# Estimates from a network trained on simulations for materials that may not exist

Calculations on R-3m NaHF2(01-12) on P63/m LaBr3(11-20) with ML-r2SCAN+rVV10 with HSE06 band edges yield a valence offset (film less substrate) of -2.26 eV.

With ML-r2SCAN+rVV10 with HSE06 band edges, we obtain for orthorhombic Ca₂SnO₄(010) on top of monoclinic Nb₂O₅(100) a valence offset (film less substrate) of 0.01 eV.